{"compound": "Pt(001) on a ZrO2-terminated cubic perovskite-type BaZrO3(001) substrate", "method": "ML-r2SCAN+rVV10 with HSE06 band edges", "Schottky barrier to the conduction band [eV]": 2.36}
{"compound": "Ta(110) on a scheelite-type BaWO4(001) substrate", "method": "ML-r2SCAN+rVV10 with HSE06 band edges", "Schottky barrier to the conduction band [eV]": 1.53}
{"compound": "Sb(0001) on ZnWO4(010) (wolframite structure)", "method": "ML-r2SCAN+rVV10 with HSE06 band edges", "Schottky barrier to the conduction band [eV]": 0.86}
{"compound": "NiAl(110) on an orthorhombic perovskite-type CaSnO3(001) substrate", "method": "ML-r2SCAN+rVV10 with HSE06 band edges", "Schottky barrier to the conduction band [eV]": 0.45}
{"compound": "Fe(110) on a rock salt-type SrO(110) substrate", "method": "ML-r2SCAN+rVV10 with HSE06 band edges", "Schottky barrier to the conduction band [eV]": 1.22}
{"compound": "CoAl(110) on a scheelite-type BaWO4(001) substrate", "method": "ML-r2SCAN+rVV10 with HSE06 band edges", "Schottky barrier to the conduction band [eV]": 1.90}
{"compound": "TiN(001) on a delafossite-type CuAlO2(01−12) substrate", "method": "ML-r2SCAN+rVV10 with HSE06 band edges", "Schottky barrier to the conduction band [eV]": 0.95}
{"compound": "Sn(100) on an andalusite-type Al2SiO5(101) substrate", "method": "ML-r2SCAN+rVV10 with HSE06 band edges", "Schottky barrier to the conduction band [eV]": 2.74}
{"compound": "Au(001) on an orthorhombic perovskite-type SrHfO3(001) substrate", "method": "ML-r2SCAN+rVV10 with HSE06 band edges", "Schottky barrier to the conduction band [eV]": 2.77}
{"compound": "Cu3Au(111) on a wolframite-type MgWO4(−111) substrate", "method": "ML-r2SCAN+rVV10 with HSE06 band edges", "Schottky barrier to the conduction band [eV]": 0.84}
{"compound": "Sn(100) on a thortveitite-type Sc2Si2O7(111) substrate", "method": "ML-r2SCAN+rVV10 with HSE06 band edges", "Schottky barrier to the conduction band [eV]": 2.20}
{"compound": "Sb(0001) on a zircon-type ZrSiO4(100) substrate", "method": "ML-r2SCAN+rVV10 with HSE06 band edges", "Schottky barrier to the conduction band [eV]": 2.04}
{"compound": "Al3Sc(111) on a rutile-type SnO2(100) substrate", "method": "ML-r2SCAN+rVV10 with HSE06 band edges", "Schottky barrier to the conduction band [eV]": -0.62}
{"compound": "Bi(0001) on a scheelite-type BaWO4(101) substrate", "method": "ML-r2SCAN+rVV10 with HSE06 band edges", "Schottky barrier to the conduction band [eV]": 3.30}
{"compound": "Au(111) on LaGaO3(120) (orthorhombic perovskite structure)", "method": "ML-r2SCAN+rVV10 with HSE06 band edges", "Schottky barrier to the conduction band [eV]": 2.99}
{"compound": "CuPd(110) on a rutile-type MgF2(101) substrate", "method": "ML-r2SCAN+rVV10 with HSE06 band edges", "Schottky barrier to the conduction band [eV]": 3.60}